Task: estimate the ML-r²SCAN result for La8Zn48In4Ga3Cu4 [P-4m2].
Answer: θ_D 308 K

Q: What does ML-r²SCAN give for In12GeBi3 [P4/mmm, tetragonal]?
A: The CIELAB lightness L* is 92.5.

Task: estimate the ML-r2SCAN+U shifted to the HSE06 gap result for Ba2AgNi3F12 [C2/m].
Answer: 589 nm absorption coefficient due to k-conserving transitions 0.4 per μm

Task: estimate the ML-r2SCAN+rVV10 with HSE06 band edges result for FePt(001) [P4/mmm]/SiS2(010) [Ibam] (remark: this method failed a lab check).
Answer: Schottky barrier Φ_p 1.97 eV

Q: What does ML-r²SCAN give for Cu5Zn2Ge [I4/mmm, tetragonal]?
A: The highest spin moment in any atom-centred sphere is 0.37 μ_B.

Task: estimate the ML-r2SCAN+U shifted to the HSE06 gap result for La4MnSn3O13 [P63].
Answer: n_o(589 nm) 2.03

Q: What does ML-r²SCAN give for CaRh2In [P63/mmc, hexagonal]?
A: The θ_D is 276 K.

Q: What does ML-r²SCAN give for Ba12SrY2Cu5O18 [Pmma]?
A: The cohesive energy E_c including the spin-orbit interaction is 5.25 eV/atom.